orthorhombic Y4AlGaN6 [Cmc2_1] / ML-DFT (r2SCAN) / isotopically pure average lattice thermal conductivity at room temperature (r2SCAN, BTE): 7.6 W m-1 K-1
Ca2GeSe4 [Pnma] / ML-r²SCAN+rVV10 / isotopically pure average lattice thermal conductivity at room temperature (r2SCAN, BTE): 2.37 W m-1 K-1
CaMg2Sb2 [P-3m1], at 300 K / ML-r²SCAN+rVV10 / κ_L (isotopically pure): 6.1 W m-1 K-1
monoclinic Sc2Si4O11 [C2/c], absolute temperature 300 K / ML-DFT (r2SCAN) / κ_L (isotopically pure): 4.6 W m-1 K-1
tetragonal Rb2PtI4Br2 [I4/mmm], absolute temperature 300 K / ML-r²SCAN+rVV10 / κ_L (isotopically pure): 0.36 W m-1 K-1
orthorhombic Tl2HgF4 [Cmmm], absolute temperature 300 K / ML-r²SCAN+rVV10 / κ_L (isotopically pure): 0.78 W m-1 K-1
trigonal BiHfRuO6 [P312], absolute temperature 300 K / ML-DFT (r2SCAN) / κ_L (isotopically pure): 2.28 W m-1 K-1
orthorhombic Cd2ZnSe2S [Cmc2_1] / ML-DFT (r2SCAN) / isotopically pure average lattice thermal conductivity at room temperature (r2SCAN, BTE): 5.5 W m-1 K-1